Machine-learning estimates, not calculations

{"compound": "P-6m2 MoP(0001) on Im-3m Ta(110)", "method": "ML-predicted r²SCAN+rVV10", "ideal work of separation (W_sep) [J/m^2]": 5.5}
{"compound": "Hf(10-11) deposited on CsF(100)", "method": "ML-predicted r²SCAN+rVV10", "remark": "this method failed a lab check: work of separation", "ideal work of separation (W_sep) [J/m^2]": 1}
{"compound": "Nb(110) deposited on PtCoO2(0001)", "method": "ML-predicted r²SCAN+rVV10", "ideal work of separation (W_sep) [J/m^2]": 6.8}
{"compound": "InGaSb2(001) [zincblende (100)] deposited on Ba3P4(100)", "method": "ML-predicted r²SCAN+rVV10", "ideal work of separation (W_sep) [J/m^2]": 0.8}
{"compound": "Y(0001) on B2O3(01−11) (trigonal boria structure)", "method": "ML-predicted r²SCAN+rVV10", "remark": "this method failed a lab check: a work of adhesion's change between two substrates", "separation work [J/m^2]": 1.1}
{"compound": "Cu(110) deposited on BaMg2Sb2(0001)", "method": "ML-predicted r²SCAN+rVV10", "remark": "this method failed a lab check: work of separation", "ideal work of separation (W_sep) [J/m^2]": 1.8}
{"compound": "Fm-3m NaF(100) on Pnma SrSnO3(001)", "method": "ML-predicted r²SCAN+rVV10", "ideal work of separation (W_sep) [J/m^2]": 0.6}
{"compound": "ZrRh3(110) deposited on Zr(10-11)", "method": "ML-predicted r²SCAN+rVV10", "ideal work of separation (W_sep) [J/m^2]": 5.3}
{"compound": "P-3m1 SiTe2(0001) on Pm-3n Nb3Sn(111)", "method": "ML-predicted r²SCAN+rVV10", "ideal work of separation (W_sep) [J/m^2]": 2.9}
{"compound": "Nb(110) on ScN(001) (rock salt structure)", "method": "ML-predicted r²SCAN+rVV10", "remark": "this method failed its lab check", "separation work [J/m^2]": 2.1}
{"compound": "LaCrO3(100) deposited on perovskite CaSnO3(001)", "method": "ML-predicted r²SCAN+rVV10", "ideal work of separation (W_sep) [J/m^2]": 3.3}
{"compound": "Zr3O(0001) deposited on Ca4Sb2O(001)", "method": "ML-predicted r²SCAN+rVV10", "remark": "this method failed a lab check: work of separation", "ideal work of separation (W_sep) [J/m^2]": 1.4}
{"compound": "YB4(001) deposited on tetragonal MoO2(001)", "method": "ML-predicted r²SCAN+rVV10", "ideal work of separation (W_sep) [J/m^2]": 3.5}
{"compound": "Pm-3m MgAu(111) on I4/mmm NbPd3(001)", "method": "ML-predicted r²SCAN+rVV10", "ideal work of separation (W_sep) [J/m^2]": 2.9}
{"compound": "P63/m Nb3S4(10-10) on Fm-3m LaBi(100)", "method": "ML-predicted r²SCAN+rVV10", "ideal work of separation (W_sep) [J/m^2]": 1.3}
{"compound": "SrSnO3(010) deposited on cubic PbTiO3(110)", "method": "ML-predicted r²SCAN+rVV10", "ideal work of separation (W_sep) [J/m^2]": 1.6}
{"compound": "hexagonal C(0001) deposited on Mg2Si(111)", "method": "ML-predicted r²SCAN+rVV10", "remark": "this method failed a lab check: work of separation", "ideal work of separation (W_sep) [J/m^2]": 0.5}
{"compound": "SrCuAs(10-10) deposited on PtGeSe(010)", "method": "ML-predicted r²SCAN+rVV10", "ideal work of separation (W_sep) [J/m^2]": 1}
{"compound": "HfB2(10-11) deposited on Ga4GeO8(20-1)", "method": "ML-predicted r²SCAN+rVV10", "remark": "this method failed a lab check: work of separation", "ideal work of separation (W_sep) [J/m^2]": 1.2}
{"compound": "BaI2(101) deposited on tetragonal HfO2(100)", "method": "ML-predicted r²SCAN+rVV10", "ideal work of separation (W_sep) [J/m^2]": 0.7}
{"compound": "Nb3Au(100) deposited on Y2C3(100)", "method": "ML-predicted r²SCAN+rVV10", "ideal work of separation (W_sep) [J/m^2]": 2.7}
{"compound": "LiRhO2(0001) deposited on PrAlO3(0001)", "method": "ML-predicted r²SCAN+rVV10", "ideal work of separation (W_sep) [J/m^2]": 1.4}
{"compound": "Pt(100) deposited on Pb2ZrTiO6(110) [perovskite (100)]", "method": "ML-predicted r²SCAN+rVV10", "remark": "this method failed a lab check: work of separation", "ideal work of separation (W_sep) [J/m^2]": 1.6}
{"compound": "SnO2(100) deposited on KPrTe2(10-14)", "method": "ML-predicted r²SCAN+rVV10", "ideal work of separation (W_sep) [J/m^2]": 1}
{"compound": "bcc W(110) deposited on TlBiS2(0001)", "method": "ML-predicted r²SCAN+rVV10", "remark": "this method failed a lab check: work of separation", "ideal work of separation (W_sep) [J/m^2]": 0.7}
{"compound": "P6/mmm TaB2(0001) on P6/mmm CoSn(0001)", "method": "ML-predicted r²SCAN+rVV10", "ideal work of separation (W_sep) [J/m^2]": 5.3}
{"compound": "TaSb2(20-1) deposited on NiS(10-11)", "method": "ML-predicted r²SCAN+rVV10", "ideal work of separation (W_sep) [J/m^2]": 1.2}
{"compound": "Pm-3m SmRh(100) on Fm-3m NaCl(110)", "method": "ML-predicted r²SCAN+rVV10", "remark": "this method failed a lab check: work of separation", "ideal work of separation (W_sep) [J/m^2]": 0.7}
{"compound": "Fe3O4(111) deposited on CrB(021)", "method": "ML-predicted r²SCAN+rVV10", "ideal work of separation (W_sep) [J/m^2]": 4.4}
{"compound": "Fm-3m TiN(100) on Fm-3m PaN(111)", "method": "ML-predicted r²SCAN+rVV10", "ideal work of separation (W_sep) [J/m^2]": 2.8}
{"compound": "LaTe(100) deposited on TmAu(110)", "method": "ML-predicted r²SCAN+rVV10", "ideal work of separation (W_sep) [J/m^2]": 1.3}
{"compound": "TaC(100) deposited on Ba2PbO4(001)", "method": "ML-predicted r²SCAN+rVV10", "remark": "this method failed a lab check: work of separation", "ideal work of separation (W_sep) [J/m^2]": 2.3}